{"formula": "LaTiSbO₆", "sg": "P312, trigonal", "xc": "ML-DFT (r2SCAN)", "maximum effective transverse piezoelectric coefficient e31,f [C/m2]": 0.35}
{"formula": "ruthenium aluminide (110) on a wolframite-structured indium tantalate (1̄11) substrate", "xc": "ML-r2SCAN+rVV10", "remark": "this method failed a lab check", "equilibrium contact angle [°]": 113}
{"formula": "Sr3Ag2Te4", "sg": "C2/m", "xc": "ML-r2SCAN+rVV10 and r2SCAN", "hole-polaron binding energy Eb [meV]": 26}
{"formula": "AgAu₂BTe₄", "sg": "I4̄2m, tetragonal", "xc": "ML-r2SCAN+rVV10", "lowest Drude plasma frequency [eV]": 3.0}